According to ML-r2SCAN meta-GGA, HfZn2Sn2 (space group P4/nmm) has an absorptive part ε<sub>2</sub> of the interband dielectric function averaged from 800 to 2500 nm of 45.

According to ML-r2SCAN meta-GGA, LaYAl<sub>2</sub> (space group Fm-3m, no. 225) has an absorptive part ε<sub>2</sub> of the interband dielectric function averaged from 800 to 2500 nm of 26.

According to ML-r2SCAN meta-GGA, Ag<sub>2</sub>ZnSn (space group Fm-3m, no. 225) has an absorptive part ε<sub>2</sub> of the interband dielectric function averaged from 800 to 2500 nm of 34.

According to ML-r2SCAN meta-GGA, Ti<sub>5</sub>Al (space group P-62m, no. 189) has an absorptive part ε<sub>2</sub> of the interband dielectric function averaged from 800 to 2500 nm of 49.

According to ML-r2SCAN meta-GGA, Sr<sub>3</sub>Ge<sub>3</sub>SbRh<sub>4</sub> (space group P4<sub>2</sub>/mcm, no. 132) has an absorptive part ε<sub>2</sub> of the interband dielectric function averaged from 800 to 2500 nm of 29.

According to ML-r2SCAN meta-GGA, RuIrPdPt (space group P4mm, no. 99) has an absorptive part ε<sub>2</sub> of the interband dielectric function averaged from 800 to 2500 nm of 98.

At the ML-r2SCAN meta-GGA level, Al<sub>4</sub>AgPd<sub>12</sub>Au<sub>3</sub> (space group P4mm, no. 99) shows an absorptive part ε<sub>2</sub> of the interband dielectric function averaged from 800 to 2500 nm of 42.

According to ML-r2SCAN meta-GGA, Hf<sub>7</sub>Nb<sub>3</sub>Pd<sub>9</sub>Ru<sub>3</sub>Rh<sub>7</sub> (space group F-43m, no. 216) has an absorptive part ε<sub>2</sub> of the interband dielectric function averaged from 800 to 2500 nm of 44.

At the ML-r2SCAN meta-GGA level, Sr<sub>2</sub>Pt<sub>4</sub>GaAl<sub>3</sub> (space group P-4m2, no. 115) shows an absorptive part ε<sub>2</sub> of the interband dielectric function averaged from 800 to 2500 nm of 41.

At the ML-r2SCAN meta-GGA level, MgPt2B2 (space group I4/mmm) shows an absorptive part ε<sub>2</sub> of the interband dielectric function averaged from 800 to 2500 nm of 20.

At the ML-r2SCAN meta-GGA level, FeSn<sub>2</sub>TeS<sub>3</sub> (space group R-3m, no. 166) shows an absorptive part ε<sub>2</sub> of the interband dielectric function averaged from 800 to 2500 nm of 16.

According to ML-r2SCAN meta-GGA, Zr<sub>6</sub>NiGa<sub>2</sub> (space group P-62m, no. 189) has an absorptive part ε<sub>2</sub> of the interband dielectric function averaged from 800 to 2500 nm of 30.

According to ML-r2SCAN meta-GGA, Sr<sub>5</sub>Ga<sub>2</sub>NiRh<sub>3</sub> (space group Pmmm, no. 47) has an absorptive part ε<sub>2</sub> of the interband dielectric function averaged from 800 to 2500 nm of 26.

According to ML-r2SCAN meta-GGA, PdAgBi (space group F-43m) has an absorptive part ε<sub>2</sub> of the interband dielectric function averaged from 800 to 2500 nm of 25.

At the ML-r2SCAN meta-GGA level, CaY<sub>4</sub>Ag<sub>7</sub>Ir<sub>2</sub>Rh<sub>6</sub> (space group R-3m, no. 166) shows an absorptive part ε<sub>2</sub> of the interband dielectric function averaged from 800 to 2500 nm of 47.

According to ML-r2SCAN meta-GGA, NdRuZn (space group P4/nmm) has an absorptive part ε<sub>2</sub> of the interband dielectric function averaged from 800 to 2500 nm of 29.